A fitted model's guesses for materials that may not exist (not calculations).

Sc6SiS4 (Cmcm)
functional: ML-r2SCAN+rVV10
bulk modulus: 100 GPa

Ba2LaMg2 (Cmcm)
functional: ML-DFT (r2SCAN)
bulk modulus: 16.3 GPa